Crystal & Symmetry & Case & Theory & Result \\
\hline
Ba₃Cr₂MoO₉ & P6₃/mmc & - & ML-HSE & electronic polarisability 27.1 Å³ per formula unit \\
Sc₉Ta & P4/mmm & - & ML-r²SCAN & highest plasma frequency 2.30 eV \\
Bi4Ni3FeO12 & P-1 & - & ML-r²SCAN+U & states at the Fermi level 0.148 per eV per atom \\
AsBO₄ & I4₁md & calculated at 300 K & ML-r²SCAN & isochoric heat capacity 2.80 MJ/(m³ K) \\
P63/mmc Zn(0001) on Pnma PtSi(101) & - & - & ML-r²SCAN+rVV10 & shortest distance across 2.46 Å \\
Ca₄LaPt₂Sr & Amm2 & - & ML-r²SCAN & least unscreened plasma energy over polarisations 1.92 eV \\
SrCu2In2N4 & Cm & - & ML-r²SCAN & vibrational free energy (100 K) 51.0 meV/atom \\
copper diphosphide & Fm-3m & - & ML-r²SCAN & Debye temperature 442 K \\